Surrogate-model predictions

Q: What does ML-estimated r²SCAN+rVV10 give for tetragonal tin(110) deposited on C49 zirconium disilicide (001)?
A: The work of separation W_sep is 1.55 J/m^2.